Machine-learning estimates, not calculations

| Formula | Theory | Remark | Result |
|---|---|---|---|
| Pnma BaBr2(001) on R-3c AlF3(10-11) | surrogate r2SCAN+rVV10 | - | interface separation energy 0.5 J m-2 |
| Pn-3m SiC2N4(100) on P213 RuGe(100) | surrogate r2SCAN+rVV10 | - | interface separation energy 1.6 J m-2 |
| Pnma FeB(001) on F-43m GaAs(100) | surrogate r2SCAN+rVV10 | this method failed a lab check: work of separation | interface separation energy 2 J m-2 |
| orthorhombic HfSi<sub>2</sub> (010)/cubic TbAs (100) stack | surrogate r2SCAN+rVV10 | - | interface separation energy 1.9 J m-2 |
| trigonal TiTe<sub>2</sub> (0001)/orthorhombic YCuS<sub>2</sub> (001) stack | surrogate r2SCAN+rVV10 | this method failed a lab check: work of separation | interface separation energy 0.4 J m-2 |
| Pm-3m TmMg(110) on top of Pnma LaCrO3(001) | surrogate r2SCAN+rVV10 | this method failed a lab check: work of separation | interface separation energy 3 J m-2 |
| rhombohedral CuAlO<sub>2</sub> (11-20)/hexagonal BN (0001) stack | surrogate r2SCAN+rVV10 | - | interface separation energy 0.4 J m-2 |
| monoclinic Pt<sub>3</sub>Si (110)/hexagonal Ti (10-10) stack | surrogate r2SCAN+rVV10 | - | interface separation energy 5.3 J m-2 |
| Pnma Pd3B(001) on Im-3m Mo(110) | surrogate r2SCAN+rVV10 | - | interface separation energy 4.3 J m-2 |
| cubic YPt<sub>3</sub> (111)/rhombohedral MgTiO<sub>3</sub> (0001) stack | surrogate r2SCAN+rVV10 | this method failed a lab check: work of separation | interface separation energy 1.3 J m-2 |
| Pbcn FeAl3Si2(100) on P-3m1 MgCl2(0001) | surrogate r2SCAN+rVV10 | this method failed a lab check: work of separation | interface separation energy 0.2 J m-2 |
| Pm-3m Ba3SnO(110) on I4/mmm Pa(101) | surrogate r2SCAN+rVV10 | - | interface separation energy 1.3 J m-2 |
| Pt (111) bonded to Pd<sub>2</sub>Si (11−21) | surrogate r2SCAN+rVV10 | this method has passed no lab check, and failed one on pairs that react | work of interfacial separation per unit area 3.9 J m-2 |
| Fm-3m Li2O(111) on R-3m AgScO2(0001) | surrogate r2SCAN+rVV10 | - | interface separation energy 1.2 J m-2 |
| Sr(111) on Li2O(111) (antifluorite structure) | surrogate r2SCAN+rVV10 | this method failed a lab check: a work of adhesion's change between two substrates | work of interfacial separation per unit area 0.3 J m-2 |
| tetragonal RuO<sub>2</sub> (110)/tetragonal CuAlTe<sub>2</sub> (001) stack | surrogate r2SCAN+rVV10 | this method failed a lab check: work of separation | interface separation energy 2 J m-2 |